Surrogate-model predictions

We ran ML-HSE06 on a vacancy on the F sublattice adjacent to Cr in an interstitial position in cubic CaF2 and found that its binding energy Eb (positive means attraction) for V_F⁰ + Cr_i⁰ → (V_F-Cr_i)⁰ is 1.13 eV.